Estimates, from a fitted model

For each compound: ML-estimated stiffness coefficient C44 [GPa]; ML-estimated thermal conductivity [W/(m K)]; ML-estimated bulk modulus [GPa]; ML-estimated Debye temperature Θ_D [kelvin]
WSr = 13.7 21 41.8 166
Im-3m TeF6 = 4.93 2.2 8.4 176
F2 = 1.66 2.3 4.01 157
Ni2Mg4Nd3P3O18 = 67 3.0 123 531
Cr0.7W0.3 = 112 58 233 484
PCBr2N2 = 4.03 2.2 9.9 165
EuSe4Sm2 = 29.0 1.2 63 219
Na2LaAgCl6 = 8.9 0.49 26.4 200